Estimated by a model fitted to DFT

Crystal & Space group & System & Functional & Migration barrier [eV] \\
\hline
hcp Ru & - & diffusion of Ru-site O via Ru vacancies & ML-r2SCAN & 1.38 \\
zircon-type HfSiO4 & - & Au_i migration, charge state +3 & estimated HSE06 & 0.99 \\
C & Fd-3m & Co migration by the interstitial mechanism, diamond-cubic, charge +3 & surrogate r2SCAN & 2.35 \\
Si2N2O & Cmc21 & Ta migration by the interstitial mechanism, orthorhombic, charge +1 & ML-estimated r2SCAN & 0.99 \\
HfO2 & P21/c & P migration by the vacancy mechanism, monoclinic, on O's site, paired with a vacancy of O, charge +1 & surrogate r2SCAN & 2.61 \\
zinc blende CdTe & - & Mo_i migration, charge state +1 & surrogate r2SCAN & 0.85 \\
β-Ga2O3 & - & diffusion of Ga-site Ta via Ga vacancies, charge state -3 & estimated r2SCAN & 2.5 \\
ZrN & Fm-3m & Si migration by the vacancy mechanism, rock-salt, on N's site, paired with a vacancy of N & estimated r2SCAN & 4.11 \\
ordered zinc blende SiGe & - & Re_i migration, charge state -1 & ML-predicted r2SCAN & 1.42 \\
hexagonal BN & - & Bi_i migration, charge state +1 & ML-r2SCAN & 0.28 \\
α-quartz GeO2 & - & Co_i migration, charge state +3 & surrogate HSE06 & 0.42 \\
rock salt MgO & - & diffusion of Mg-site Sn via Mg vacancies, charge state -2 & ML-r2SCAN & 2.46 \\
InP & F-43m & Pt migration by the interstitial mechanism, zinc-blende, charge 0 & ML-estimated r2SCAN & 0.74 \\
monoclinic ZrO2 & - & Sb_i migration, charge state +3 & surrogate HSE06 & 2.42 \\
fcc Pt & - & diffusion of Pt-site P via Pt vacancies & ML-r2SCAN & 0.63 \\
wurtzite AlN & - & Ar_i migration, charge state 0 & ML-r2SCAN & 0.82 \\
rutile TiO2 & - & diffusion of Ti-site Zn via Ti vacancies, charge state -4 & ML-HSE06 & 1.9 \\
SnO & P4/nmm & Mo migration by the interstitial mechanism, tetragonal, charge +1 & estimated r2SCAN & 1.07 \\
ZnTe & F-43m & Ti migration by the vacancy mechanism, zinc-blende, on Zn's site, paired with a vacancy of Zn, charge -2 & surrogate r2SCAN & 1.46 \\
4H-SiC & - & W_i migration, charge state +2 & ML-r2SCAN & 2.71 \\
fcc Ag & - & diffusion of Ag-site Mo via Ag vacancies & ML-predicted r2SCAN & 0.72 \\
BAs & F-43m & Be migration by the interstitial mechanism, zinc-blende, charge +2 & ML-predicted HSE06 & 1.13 \\
zinc blende ZnSe & - & Ge_i migration, charge state +2 & estimated HSE06 & 0.87 \\
GaP & F-43m & Ru migration by the interstitial mechanism, zinc-blende, charge +1 & ML-predicted r2SCAN & 0.87 \\